Surrogate-model predictions

formula & space group & system & theory & remark & result \\
\hline
silicon & - & interstitial F next to interstitial Mn & ML-predicted HSE06 & shallow levels aren't counted & distance of the +1/0 level below the conduction band 0.53 eV \\
monoclinic HfO2 & - & In_Hf substitution next to a hafnium vacancy & ML-estimated HSE06 & - & fixed-charge binding energy for In_Hf(-1) + v_Hf(-2) → In_Hf–v_Hf(-3) 0.08 eV \\
monoclinic ZrO2 & - & magnesium in place of one zirconium atom paired with an oxygen atom at an interstitial site & ML-estimated HSE06 & shallow levels aren't counted & thermodynamic -2/-4 level above the valence band 2.93 eV \\
wurtzite ZnO & - & Cl on O's site next to interstitial K & estimated HSE06 & - & binding energy (positive if they attract) (Fermi level at the conduction band's bottom) -0.46 eV \\
α-Al2O3 & R-3c & La on Al's site next to interstitial F & estimated HSE06 & - & fixed-charge binding energy for La_Al(+1) + F_i(+1) → La_Al–F_i(+2) 0.76 eV \\
CuAu-I ordered InGaAs2 & - & Ca_Ga substitution next to Zr at an In site, an ordered alloy & ML-estimated HSE06 & - & binding energy of the neutral pair 0.93 eV \\
wurtzite GaN & - & P on N's site next to Sn on Ga's site & surrogate HSE06 & - & binding energy (Fermi level at mid-gap) -0.06 eV \\
bixbyite In2O3 & Ia-3 & Ga on In's site next to interstitial N & ML-HSE06 & - & complex binding energy with E_F at the host's own trapped hole's level 0.71 eV \\
SiC & - & vacancy-assisted Fe on Si sites (with V_Si) carrying total charge +1, 3C & surrogate r2SCAN & - & kinetic barrier to long-range diffusion 5.37 eV \\
zinc-blende GaP & - & Ga interstitial with Sc at a site normally held by Ga as its nearest neighbour & surrogate HSE06 & - & energy lowering upon pairing, Sc_Ga(0) + Ga_i(+3) → Sc_Ga–Ga_i(+3) 0.58 eV \\
zinc-blende GaAs & - & Cl(As) diffusing via V(As) in charge state -1 & surrogate HSE06 & - & long-range migration barrier 2.73 eV \\
HfZrO4 & Pc & Zn_Hf-Zr_O complex, an ordered alloy & estimated HSE06 & shallow levels aren't counted & E(+4/+2) − E_VBM 2.59 eV \\
β-Ga2O3 & - & Mn at a Ga site next to an extra, interstitial F atom & ML-estimated HSE06 & - & Fermi-level-dependent binding energy at the conduction band's bottom -0.25 eV \\
α-BeO & - & one Fe atom in an interstitial position adjacent to Ti on the Be sublattice & ML-estimated HSE06 & - & binding energy evaluated at mid-gap 0.37 eV \\
ZB InP & - & complex of B in place of one In atom and a Cl_i interstitial & ML-HSE06 & - & pair binding energy (B_In(0) + Cl_i(-1) → B_In–Cl_i(-1)) 0.36 eV \\
rutile TiO2 & - & Ga_Ti substitutional defect immediately neighbouring a single La atom replacing Ti & ML-HSE06 & - & binding energy of the +1 complex 0.71 eV \\